Estimates for ideal, clean interfaces

cubic La(111) with a TiSi(210) overlayer by ML-predicted r²SCAN+rVV10 -> work of separation 2.37 J m-2
WN(10-10) with an YCu5(0001) overlayer by ML-predicted r²SCAN+rVV10 -> work of separation 2.59 J m-2
P63/mmc Ti3SiC2(0001) on Pnma LaLuO3(001) by ML-predicted r²SCAN+rVV10 (remark: this method failed a lab check: work of separation) -> work of separation 2.41 J m-2
SrBr2(110) with a Ba2ZrO4(110) overlayer by ML-predicted r²SCAN+rVV10 -> work of separation 0.76 J m-2
Ba2SnO4(001) with a NdOBr(001) overlayer by ML-predicted r²SCAN+rVV10 -> work of separation 0.32 J m-2
In(101) with a LaPb3(111) overlayer by ML-predicted r²SCAN+rVV10 -> work of separation 1.09 J m-2
monoclinic Al2O3(100) with a TlBiS2(10-14) overlayer by ML-predicted r²SCAN+rVV10 -> work of separation 0.45 J m-2
ZnGa2O4(100) with an YB2(11-20) overlayer by ML-predicted r²SCAN+rVV10 (remark: this method failed a lab check: work of separation) -> work of separation 3.47 J m-2
F-43m AlAs(100) on P41212 SiO2(001) by ML-predicted r²SCAN+rVV10 -> work of separation 1.89 J m-2
RbO(001) with a TiSi2(001) [Fddd] overlayer by ML-predicted r²SCAN+rVV10 (remark: this method failed a lab check: work of separation) -> work of separation 0.36 J m-2
Al(001) on RuO2(110) (rutile structure) by ML-predicted r²SCAN+rVV10 (remark: this method has passed no lab check, and failed one on pairs that react) -> work of separation 3.83 J m-2
monazite-type LaPO4(001)–Ag(001) interface by ML-predicted r²SCAN+rVV10 (remark: this method failed a lab check: a work of adhesion's change between two substrates) -> work of separation 0.64 J m-2
P63/mcm Sc5Ge3(10-10) on I-4 Zr3Te(110) by ML-predicted r²SCAN+rVV10 -> work of separation 3.22 J m-2
P63/mmc Ti3AlC2(0001) on P-3m1 MgBe2N2(0001) by ML-predicted r²SCAN+rVV10 (remark: this method failed a lab check: work of separation) -> work of separation 3.35 J m-2
ZnIn2Te4(100) with a SnTe(100) overlayer by ML-predicted r²SCAN+rVV10 -> work of separation 0.4 J m-2
Ga2AsP(100) [zincblende (110)] with a TbZn(100) overlayer by ML-predicted r²SCAN+rVV10 (remark: this method failed a lab check: work of separation) -> work of separation 2.35 J m-2